Predictions of a model fitted to DFT for materials that may not exist (not first-principles results).

Task: estimate the ML-r²SCAN+rVV10 with HSE06 band edges result for Cmce Ba5Sb4(001) on Fd-3m Ca2Ta2O7(100).
Answer: ΔEv (Ba₅Sb₄ relative to Ca₂Ta₂O₇) 2.6 eV

Q: What does ML-r²SCAN+rVV10 with HSE06 band edges give for cubic Ca₃SnO(100)/tetragonal CuGaSe₂(110)?
A: The ΔEv (Ca₃SnO relative to CuGaSe₂) is 1.5 eV.

Task: estimate the ML-r²SCAN+rVV10 with HSE06 band edges result for tetragonal BaTiO₃(100)/cubic CsCl(110).
Answer: ΔEv (BaTiO₃ relative to CsCl) 0.5 eV

Task: estimate the ML-r²SCAN+rVV10 with HSE06 band edges result for C2/m In2Si2O7(110) on I-42d AgAlS2(110).
Answer: ΔEv (In₂Si₂O₇ relative to AgAlS₂) -2.5 eV

Q: What does ML-r²SCAN+rVV10 with HSE06 band edges give for rhombohedral Sb₂Te₂Se(0001)/cubic PbSe(111)?
A: The ΔEv (Sb₂Te₂Se relative to PbSe) is -0.5 eV.

Task: estimate the ML-r²SCAN+rVV10 with HSE06 band edges result for rhombohedral NaTmS₂(101̄1)/tetragonal CdZnTe₂(001) [zincblende (100)], coincidence cell 2 (remark: 4f levels left out).
Answer: ΔEv (NaTmS₂ relative to CdZnTe₂) -1.7 eV

Q: What does ML-r²SCAN+rVV10 with HSE06 band edges give for rhombohedral BaSiF₆(101̄0)/rhombohedral LaAlO₃(011̄2)?
A: The ΔEv (BaSiF₆ relative to LaAlO₃) is -4.4 eV.

Q: What does ML-r²SCAN+rVV10 with HSE06 band edges give for β-BeO₂H₂(001)/orthorhombic Sr₂Ge(011)?
A: The ΔEv (BeO₂H₂ relative to Sr₂Ge) is -5.9 eV.

Q: What does ML-r²SCAN+rVV10 with HSE06 band edges give for Fd-3m Si(110) on Fm-3m SnTe(100)?
A: The ΔEv (Si relative to SnTe) is -0.7 eV.

Task: estimate the ML-r²SCAN+rVV10 with HSE06 band edges result for InSe(0001) (P6̄m2)/CaF2-type UN₂(110).
Answer: ΔEv (InSe relative to UN₂) -0.7 eV

Task: estimate the ML-r²SCAN+rVV10 with HSE06 band edges result for cubic GaSb(110)/orthorhombic ZnAs(100).
Answer: ΔEv (GaSb relative to ZnAs) 0.3 eV

Q: What does ML-r²SCAN+rVV10 with HSE06 band edges give for cubic SrF₂(110)/LaAs₅O₁₂(101̄4) (R3̄m)?
A: The ΔEv (SrF₂ relative to LaAs₅O₁₂) is -1.7 eV.

Task: estimate the ML-r²SCAN+rVV10 with HSE06 band edges result for R-3m RbDyS2(10-14) on Fd-3m ZnAl2S4(111) (remark: 4f levels left out).
Answer: ΔEv (RbDyS₂ relative to ZnAl₂S₄) 0.1 eV

Q: What does ML-r²SCAN+rVV10 with HSE06 band edges give for rhombohedral RbYS₂(112̄0)/Pb₂HfTiO₆(100) (I4mm) [perovskite (110)]?
A: The ΔEv (RbYS₂ relative to Pb₂HfTiO₆) is 0.7 eV.

Q: What does ML-r²SCAN+rVV10 with HSE06 band edges give for orthorhombic perovskite BaTiO₃(100)/rhombohedral Bi₂Te₃(0001)?
A: The ΔEv (BaTiO₃ relative to Bi₂Te₃) is -1.6 eV.

Task: estimate the ML-r²SCAN+rVV10 with HSE06 band edges result for rhombohedral RbDyO₂(0001)/cubic InP(110) (remark: 4f levels left out).
Answer: ΔEv (RbDyO₂ relative to InP) 0.9 eV

Task: estimate the ML-r²SCAN+rVV10 with HSE06 band edges result for cubic CaTe(100)/cubic GaAs(110).
Answer: ΔEv (CaTe relative to GaAs) -0.1 eV

Q: What does ML-r²SCAN+rVV10 with HSE06 band edges give for orthorhombic Ba₂PdF₆(100)/triclinic Ca₂V₂O₇(100)?
A: The ΔEv (Ba₂PdF₆ relative to Ca₂V₂O₇) is 0.4 eV.

Q: What does ML-r²SCAN+rVV10 with HSE06 band edges give for tetragonal CuGaSe₂(101)/cubic Cu₃TaS₄(110)?
A: The ΔEv (CuGaSe₂ relative to Cu₃TaS₄) is 0.5 eV.

Q: What does ML-r²SCAN+rVV10 with HSE06 band edges give for cubic NaBr(110)/cubic CaS(100), coincidence cell 2?
A: The ΔEv (NaBr relative to CaS) is -1.4 eV.

Q: What does ML-r²SCAN+rVV10 with HSE06 band edges give for orthorhombic PdS₂(001)/pyrochlore La₂Sn₂O₇(100)?
A: The ΔEv (PdS₂ relative to La₂Sn₂O₇) is 1.5 eV.

Q: What does ML-r²SCAN+rVV10 with HSE06 band edges give for wolframite-type ZnWO₄(010)/rhombohedral LaSb₅O₁₂(101̄4)?
A: The ΔEv (ZnWO₄ relative to LaSb₅O₁₂) is -0.4 eV.

Task: estimate the ML-r²SCAN+rVV10 with HSE06 band edges result for SiC(110) (F4̄3m)/B1 KF(100).
Answer: ΔEv (SiC relative to KF) 4.5 eV

Q: What does ML-r²SCAN+rVV10 with HSE06 band edges give for SiC(110) (F4̄3m)/cubic CdTe(110)?
A: The ΔEv (SiC relative to CdTe) is -0.6 eV.